- Fm-3m RbF(100) on Pnma Ca2Ge(001): ML-r²SCAN+rVV10 potential step due to the interface dipole -2.45 eV
- P63/mmc BN(0001) on R-3m CdCN2(01-12), fit 2: ML-r²SCAN+rVV10 potential step due to the interface dipole -0.34 eV
- tetragonal ZnSiAs2(100)/hexagonal Si3N4(10-10): ML-r²SCAN+rVV10 potential step due to the interface dipole -0.75 eV
- cubic Mg2Sn(111)/hexagonal BaNiO3(11-20): ML-r²SCAN+rVV10 potential step due to the interface dipole -1.15 eV
- tetragonal SrS2(112)/cubic Ca3SnO(110): ML-r²SCAN+rVV10 potential step due to the interface dipole 0.68 eV
- cubic HfRu(110)/orthorhombic ScAlO3(100): ML-r²SCAN+rVV10 potential step due to the interface dipole 1.04 eV
- cubic Ba2MgWO6(111)/cubic CaF2(111): ML-r²SCAN+rVV10 potential step due to the interface dipole -0.67 eV
- R-3m CsICl2(12-32) on P-4m2 Ga2AsP(100) [zincblende (110)]: ML-r²SCAN+rVV10 potential step due to the interface dipole 0.12 eV
- cubic NiO(100)/cubic Cu3TaSe4(110): ML-r²SCAN+rVV10 potential step due to the interface dipole -0.25 eV
- tetragonal TaP(001)/orthorhombic ZnGeN2(010): ML-r²SCAN+rVV10 potential step due to the interface dipole 0.01 eV
- cubic TaC(100)/cubic AlSb(111)B: ML-r²SCAN+rVV10 potential step due to the interface dipole -1.05 eV
- cubic Dy2O3(110)/hexagonal MoS2(0001): ML-r²SCAN+rVV10 potential step due to the interface dipole -0.27 eV
- tetragonal MoO2(100)/monoclinic HfSe3(001): ML-r²SCAN+rVV10 potential step due to the interface dipole 0.61 eV
- R-3c GaBO3(10-11) on Fm-3m CrN(100): ML-r²SCAN+rVV10 potential step due to the interface dipole 0.72 eV
- Fm-3m NaBr(100) on P4/nmm ThOTe(001): ML-r²SCAN+rVV10 potential step due to the interface dipole -0.12 eV
- cubic AlAs(110)/trigonal SnS2(0001): ML-r²SCAN+rVV10 potential step due to the interface dipole -0.25 eV
- rhombohedral Bi2Se3(0001)/tetragonal NdOCl(001): ML-r²SCAN+rVV10 potential step due to the interface dipole -0.09 eV
- tetragonal MnPt(001)/orthorhombic BaPdS2(010): ML-r²SCAN+rVV10 potential step due to the interface dipole 1.69 eV
- tetragonal ZrAl3(001)/cubic ZnGa2O4(111), coincidence cell 2: ML-r²SCAN+rVV10 potential step due to the interface dipole 2.07 eV
- Pnma NiGe(001) on Pm-3m BaSnO3(110): ML-r²SCAN+rVV10 potential step due to the interface dipole -0.09 eV
- Fm-3m PbS(110) on Cmcm SnSe(010): ML-r²SCAN+rVV10 potential step due to the interface dipole -0.06 eV
- orthorhombic CaSc2O4(001)/cubic CaF2(111): ML-r²SCAN+rVV10 potential step due to the interface dipole 0.35 eV
- cubic YNiBi(110)/cubic CaF2(110): ML-r²SCAN+rVV10 potential step due to the interface dipole 2.10 eV
- cubic NaBr(110)/cubic RuSe2(100): ML-r²SCAN+rVV10 potential step due to the interface dipole -1.05 eV